formula; theory; remark; electron barrier height [eV]
Er5Si3 on β-Ga2O3(100); ML-r²SCAN with HSE06 band edges; "this method failed a lab check; 4f levels left out"; 0.02
AlGaAs2(001) contacted by ScAg4; ML-r²SCAN with HSE06 band edges; this method failed a lab check; 0.66
PtGa2 on SiGe(110); ML-r²SCAN with HSE06 band edges; this method failed a lab check; 0.84
boron phosphide (001) contacted by ScSn2; ML-r²SCAN with HSE06 band edges; this method failed a lab check; 0.76
diamond(001) contacted by PtSn; ML-r²SCAN with HSE06 band edges; this method failed a lab check; 4.59
zinc oxide (10-10) contacted by MgIr2; ML-r²SCAN with HSE06 band edges; this method failed a lab check; -0.09
β-Ga2O3(100) contacted by PdGa; ML-r²SCAN with HSE06 band edges; this method failed a lab check; 0.56
AlGaSb2(110) contacted by MoPt2Si3; ML-r²SCAN with HSE06 band edges; this method failed a lab check; 0.45
germanium(001) contacted by diiron boride; ML-r²SCAN with HSE06 band edges; this method failed a lab check; 0.52
germanium(110) contacted by nickel; ML-r²SCAN with HSE06 band edges; this method failed a lab check; 0.57
boron arsenide (001) contacted by HfRh; ML-r²SCAN with HSE06 band edges; this method failed a lab check; 1.21
MoN on ZnO(000-1); ML-r²SCAN with HSE06 band edges; this method failed a lab check; 0.54
PtPb4 on AlN(10-10); ML-r²SCAN with HSE06 band edges; this method failed a lab check; 2.96
NbCr2 on AlP(001); ML-r²SCAN with HSE06 band edges; this method failed a lab check; 0.62
Ni2In3 on Si(110); ML-r²SCAN with HSE06 band edges; this method failed a lab check; 0.56
3C-SiC(110) contacted by NiBi2; ML-r²SCAN with HSE06 band edges; this method failed a lab check; 0.67
Ta3Au on InP(001); ML-r²SCAN with HSE06 band edges; this method failed a lab check; 0.37
H-terminated diamond(110) contacted by CaAu5; ML-r²SCAN with HSE06 band edges; this method failed a lab check; 4.61
beryllium telluride (001) contacted by scandium phosphide; ML-r²SCAN with HSE06 band edges; this method failed a lab check; 1.61
SiGe(001) contacted by Ni2In; ML-r²SCAN with HSE06 band edges; this method failed a lab check; 0.69
LuB2 on Si(111), with segregated S; ML-r²SCAN with HSE06 band edges; this method failed a lab check; 0.37
cadmium selenide (0001) contacted by vanadium dihydride; ML-r²SCAN with HSE06 band edges; this method failed a lab check; -0.27
YRh5 on 3C-SiC(110); ML-r²SCAN with HSE06 band edges; this method failed a lab check; 0.61
gallium arsenide (001) contacted by Zr3Si2; ML-r²SCAN with HSE06 band edges; this method failed a lab check; 0.57